GaRuTa (F-43m, cubic)
functional: ML-r2SCAN
polaron-renormalized hole effective mass: 0.5 m₀

In3Al2Ca3Ge3H13 (P-1, triclinic)
functional: ML-r2SCAN
polaron-renormalized hole effective mass: 0.9 m₀

ScAg2SiTe3S (Cm, monoclinic)
functional: ML-r2SCAN+rVV10 and r2SCAN
polaron-renormalized hole effective mass: 0.7 m₀

SnBa4Te5 (R-3m, rhombohedral)
functional: ML-r2SCAN+rVV10 and r2SCAN
polaron-renormalized hole effective mass: 2.1 m₀

TiZnAg2S4 (P1, triclinic)
functional: ML-r2SCAN
polaron-renormalized hole effective mass: 1.6 m₀

Y2BaS4 (P4/nbm, tetragonal)
functional: ML-r2SCAN+rVV10 and r2SCAN
polaron-renormalized hole effective mass: 1.7 m₀

Pt2Ru2In4Sr6O19 (Fd-3m, cubic)
functional: ML-r2SCAN
polaron-renormalized hole effective mass: 6 m₀

CaHf7Ge2O19 (P1)
functional: ML-r2SCAN
polaron-renormalized hole effective mass: 12 m₀

CaBa4Se5 (R-3m, rhombohedral)
functional: ML-r2SCAN+rVV10 and r2SCAN
polaron-renormalized hole effective mass: 1.2 m₀

Ba4Sr8MgSb8As2 (Pm)
functional: ML-r2SCAN+rVV10 and r2SCAN
polaron-renormalized hole effective mass: 0.7 m₀

UIn2O6 (P4_2/mnm, tetragonal)
functional: ML-r2SCAN
polaron-renormalized hole effective mass: 5 m₀

MgSr4O5 (Immm)
functional: ML-r2SCAN+rVV10 and r2SCAN
polaron-renormalized hole effective mass: 5 m₀